Values estimated by a neural network:

We ran ML-r²SCAN+rVV10 on melt-quenched amorphous Sn0.5In0.28Zn0.22Ox (remark: a learned potential made the glass) and found that its dens. is 6.5 g/cc. When Na4CdOF4 (I4/mmm, #139) is calculated with ML-r²SCAN, the estimated bandgap energy is 1.2 eV. We ran an ML model of the study of a defect (r²SCAN, against HSE06's band edges) on interstitial N in Al7BiN8 (Cm) (remark: further charges may be stable) and found that its mid-gap defect formation energy in the most favourable chemical-potential limit is 3.7 eV. When the Ga2AsP/amorphous Zr0.8Si0.2O1.45N0.36 interface is calculated with ML-r²SCAN with hybrid band edges (remark: a learned potential made the glass; this method failed a lab check), the CBO (Zr0.8Si0.2O1.45N0.36 relative to Ga2AsP) is 1.0 eV. We ran ML-r²SCAN with HSE06's shift on melt-quenched amorphous Si0.57Al0.37P0.06O1.84 (remark: a learned potential made the glass; this method failed a lab check) and found that its estimated E_Tauc is 6.6 eV. When Cu2CdGeTe4 (001) on MgO (100) is calculated with ML-r²SCAN+rVV10 (remark: this method failed a lab check), the W_sep is 0.5 J/m². When melt-quenched amorphous Se-Si-Te (30 at.% Si and 10 at.% Te, balance Se) is calculated with ML-r²SCAN+rVV10 (remark: a learned potential made the glass), the formation energy is -0.3 eV atom⁻¹. When Sn3TeSe4S4 (P-3m1) is calculated with ML-r²SCAN, the bulk modulus B_0 is 25 GPa. We ran ML-r²SCAN on Sb at infinite dilution in bcc Co and found that its heat of solution ΔH_sol from the pure element is 0.7 eV. When Ni on P's site in MnP4 (P-1) (in the growth that favours it most) is calculated with ML-r²SCAN with HSE06 band edges (remark: further charges may be stable), the midgap formation energy is 2.2 eV. When crystalline WZrN2 on amorphous SiO2 is calculated with ML-r²SCAN (remark: a learned potential made the glass), the rigid work of separation is 0.8 J/m². We ran ML-r²SCANh on Ba2Ti6O11N2 (Cm, #8) and found that its total (electronic + ionic) dielectric constant is 40. When Zn2CoSb12Rh3 (Pm, #6) is calculated with ML-r²SCAN+rVV10, the plasma energy is 2.3 eV. When amorphous Sn20Sb4Fe57Te19 is calculated with ML-r²SCAN+rVV10 (remark: a learned potential made the glass), the dens. is 7.1 g/cc. We ran ML-r²SCAN on AgTbS2 (I-42d) and found that its m_h* is 1.2 m0. When Ca2OS (C2/m, #12) is calculated with ML-r²SCAN, the estimated bandgap energy is 3.2 eV. We ran ML-r²SCAN on the (11-3) face of SrTe2O5 (P21/c, #14) and found that its specific surface energy is 0.4 J/m². When Hf14Zn7Co21NiPd7 (Fddd, #70) is calculated with ML-r²SCAN, the formation energy per atom is -0.4 eV atom⁻¹. When LaBi3O4Br4 (Amm2) is calculated with ML-r²SCAN+rVV10, the shear elastic modulus is 29 GPa. We ran ML-r²SCAN on Ba3Ca3Bi2P12 (P-1, #2) and found that its formation energy per atom is -0.8 eV atom⁻¹. When melt-quenched amorphous Al0.57Ca0.19Hf0.19Zr0.05O1.53 is calculated with ML-r²SCAN (remark: a learned potential made the glass), the static k value is 12. When the (0001) face of Li2CuAs (P63/mmc, #194) is calculated with an ML model of the study of adsorption in HSE06 (starting from r²SCAN+rVV10's structures), the HCOO adsorption energy (HSE06) is -2.0 eV. When the interface of Al0.5625Ga0.4375As0.1875Sb0.8125 with In0.25Al0.75As0.25Sb0.75 on a (110) InAs substrate is calculated with ML-HSE06 + spin-orbit coupling (remark: this method failed a lab check), the E_v(Al0.5625Ga0.4375As0.1875Sb0.8125) - E_v(In0.25Al0.75As0.25Sb0.75) is 0.1 eV. When a solid solution of ruthenium in iridium at a temperature of 550 K is calculated with ML-r²SCAN, the segregation free energy at grain boundaries (ΔF_seg) is -0.1 eV. We ran ML-r²SCAN+rVV10 with HSE06 band edges on S on Bi's site in Bi2S3 (P-1) (in the growth that favours it most) (remark: further charges may be stable) and found that its midgap formation energy is 1.0 eV. We ran ML-r²SCAN+rVV10 on K2LiYF6 (P21/c, #14) and found that its estimated bandgap energy is 7.7 eV. When a solid solution of antimony in silver at a temperature of 650 K is calculated with ML-r²SCAN, the segregation free energy at grain boundaries (ΔF_seg) is -0.2 eV. When ML SnO on a Hf (0001) electrode is calculated with ML-r²SCAN+rVV10, the unrelaxed W_sep is 1.6 J/m². When bilayer Nb2PtSe7 is calculated with ML-r²SCAN+rVV10 (remark: this method failed a lab check), the work of separation W_sep is 0.34 J/m². We ran an ML model of a dielectric-dependent hybrid + spin-orbit coupling on the interface of β-Al0.75Ga1.25O3 with β-Al1.5Ga0.5O3 on a (−201) β-AlGaO3 substrate (remark: this method failed a lab check) and found that its E_v(β-Al0.75Ga1.25O3) - E_v(β-Al1.5Ga0.5O3) is 0.3 eV. When Ba2Ca3NbP3O15 (R-3m, #166) is calculated with ML-r²SCAN (remark: without LO-TO splitting), the highest optical phonon frequency at Γ is 1104 1/cm. We ran ML-DD-RSH-CAM on a Mg-on-Al substitution in langasite-type Ca3Al3NbSi2O14 (remark: further charges may be stable) and found that its trap level E_t − E_v (0/−1) is 2.5 eV.